# Surrogate-model predictions for materials that may not exist (not simulated directly)

| crystal | symmetry | system | theory | remark | result |
|---|---|---|---|---|---|
| (110)-oriented cubic PdGe32Ga31 surface | P-43m, #215 | - | ML-r2SCAN meta-GGA | - | surface energy 1.0 J m-2 |
| (010)-oriented orthorhombic Ag3SbS4 surface | Pmn21, #31 | from the bulk band edges | ML-r2SCAN meta-GGA | - | valence band maximum below the vacuum level 5.8 eV |
| hexagonal Ba3SbN | P63/mmc, #194 | calculated at 300 K | ML-r2SCAN+rVV10 | - | kL (no isotope scattering) 1.5 W m-1 K-1 |
| rhombohedral ZnIn3S4 | R-3m, #166 | H_i | ML-DD-RSH-CAM | further charges may be stable | (−1/0) CTL above the VBM 1.7 eV |
| NaCuGa2Se4 | I-4 | at 300 K | ML-r2SCAN meta-GGA | - | kL (no isotope scattering) 1.9 W m-1 K-1 |
| Sr4Cr2AuO7 | P42 | - | ML-r2SCAN meta-GGA | - | bulk elastic modulus 106 GPa |
| interface of InAlP (In content 75%) with InGaAs (In content 43.75%) grown on InP(001) | - | - | ML-HSE06 + spin-orbit coupling | this method failed a lab check | VBM of In0.75Al0.25P relative to In0.4375Ga0.5625As -0.5 eV |
| triclinic Bi7Ta3O18 | P1, #1 | F_O, Δμ at the growth limit of lowest defect ΔHf | ML-r2SCAN with HSE06 band edges | further charges may be stable | defect formation energy E^f for a mid-gap Fermi level -0.1 eV |
| Cmcm BaZnOS(010) on Cmcm Al2TiO5(011) | - | - | ML-r2SCAN+rVV10 with HSE06 band edges | - | VBM of BaZnOS relative to Al2TiO5 1.5 eV |
| monoclinic BaTe2O6 | C2/m, #12 | calculated at 300 K | ML-r2SCAN+U | - | kL (no isotope scattering) 2.7 W m-1 K-1 |
| trigonal Hf3Zr3Al6Fe4 | P-31m, #162 | - | ML-r2SCAN meta-GGA | - | shear modulus μ 69 GPa |
| Al(001)/GaPO4(01−12) | - | - | ML-r2SCAN+rVV10 | this method failed a lab check | work of separation (WoS) 1.0 J m-2 |
| trigonal Li2Pr2Sn2SeS6 | P3m1, #156 | - | ML-HSE06 hybrid DFT | 4f levels left out | estimated bandgap energy 1.1 eV |
| (001)-oriented orthorhombic Sb3CLaS7 surface | Pnma, #62 | from the bulk band edges | ML-r2SCAN+rVV10 | - | valence band maximum below the vacuum level 6.0 eV |
| W3Ti deposited on Al2O3, with 7 interfacial O atoms per nm² | - | - | ML-r2SCAN meta-GGA | a learned potential made the glass; this method failed a lab check | metal gate effective work function 4.5 eV |
| YTiN2 | P4/n | - | ML-r2SCAN meta-GGA | - | bulk resistivity at room temperature 51 μΩ-cm |
| rhombohedral LuGa3O6 | R3, #146 | V_O | ML-HSE06 hybrid DFT | further charges may be stable | (0/+1) CTL above the VBM 3.5 eV |
| orthorhombic Ca2ZrO4 | Pbam, #55 | substitutional vanadium impurity at the Zr site | ML-r2SCAN with HSE06 band edges | further charges may be stable | (−1/0) CTL above the VBM 3.5 eV |
| In0.375Al0.5Ga0.125Sb/In0.3125Ga0.6875As0.25Sb0.75 on ZnTe(110) | - | - | ML-HSE06 + spin-orbit coupling | this method failed a lab check | CBM of In0.3125Ga0.6875As0.25Sb0.75 relative to In0.375Al0.5Ga0.125Sb -0.6 eV |
| orthorhombic Cs2ZrF6 | Cmcm, #63 | - | ML-r2SCAN meta-GGA | - | mh* 20 m_e |
| tetragonal Ba2La8Ti2O3Te2 | I4/mmm, #139 | - | ML-r2SCAN+rVV10 | - | formation enthalpy -1.5 eV atom⁻¹ |
| hexagonal La3Zn2Fe9 | P-62m, #189 | - | ML-r2SCAN meta-GGA | - | shear modulus μ 30 GPa |
| amorphous MgO-SiO2-Al2O3 (molar ratio 72.3:23:4.7) | - | - | ML-HSE06 hybrid DFT | a learned potential made the glass | estimated bandgap with tail states 4.9 eV |
| amorphous Si0.78Al0.17B0.05O0.96N0.62 | - | - | ML-r2SCAN with HSE06's shift | a learned potential made the glass; this method failed a lab check | estimated band gap energy by the Tauc method 5.4 eV |
| amorphous Y2O3-SiO2-SrO (molar ratio 26.6:38:35.4) | - | - | an ML model of a learned potential | - | density (d) 4.3 g/cm3 |
| V2Pd5Pt4 | P2/m | neutral Pd vacancy, Pd-rich | ML-r2SCAN meta-GGA | - | energy of formation 1.2 eV |
| Pt3Sn(111)/1L α-In2Se3 (tetrahedral In down) | - | - | ML-r2SCAN+rVV10 with HSE06 band edges | this method failed a lab check | Ec − EF at the interface 0.7 eV |
| CoAl/Ge(111) interface | - | - | ML-r2SCAN meta-GGA | - | interface energy 1.2 J m-2 |
| orthorhombic Ta2Nb3W3 | Immm, #71 | - | ML-r2SCAN meta-GGA | - | bulk elastic modulus 230 GPa |
| tetragonal Mg2MnZnC | P4/mmm, #123 | - | ML-r2SCAN meta-GGA | - | formation enthalpy 0.0 eV atom⁻¹ |
| (100)-oriented cubic Li3LaHf2Nb2O12 surface | Pn-3, #201 | - | ML-r2SCAN meta-GGA | - | valence band maximum below the vacuum level 5.8 eV |
| CdBeSe2 | P-4m2 | Be migration by the vacancy mechanism, charge: 2, path: the easiest | ML-HSE06 on a learned potential's paths | - | diffusion barrier 1.4 eV |